Values estimated by a neural network:

anti-Ruddlesden–Popper Ca4Bi2O, chlorine replacing oxygen (Cl_{O}) by ML-r2SCAN+rVV10 with HSE06 band edges (remark: further charges may be stable) → donor ionization energy (1+/0) 0.0 eV
Ba6La2TiInCoIr in Pma2, #28 by ML-r2SCAN meta-GGA → mass per unit volume 5.0 g/cc